Estimates from a network trained on simulations for materials that may not exist.

| crystal | symmetry | method | bulk resistivity × electron mean free path [×10⁻¹⁶ Ω m²] |
|---|---|---|---|
| CrNi12Fe3 | P4/mmm | ML-r2SCAN | 13 |
| orthorhombic HoHf3AlFe2Ir3 | Pmma | ML-r2SCAN | 26 |
| orthorhombic Ni5Si2P | Pbam | ML-r2SCAN | 15 |
| hexagonal Sm2Y5Al12Pd4Pt18 | P-6m2 | ML-r2SCAN | 22 |
| LaZn9Fe3CuRu2 | Cmcm | ML-r2SCAN | 24 |
| LaRh3 | R-3m | ML-r2SCAN | 14 |
| tetragonal La2Ti3IrIn4 | P-4m2 | ML-r2SCAN | 32 |
| orthorhombic Ga3Pt2Cu3 | Pmmm | ML-r2SCAN | 10 |
| hexagonal YPdGe | P-62m | ML-r2SCAN | 18 |
| tetragonal YIn3Ni5Pt9 | P4/mbm | ML-r2SCAN | 18 |
| tetragonal Y2MgN3Ga4 | P-4m2 | ML-r2SCAN | 23 |
| hexagonal Ba3Zn3Cu2Si6Bi | P-6m2 | ML-r2SCAN | 27 |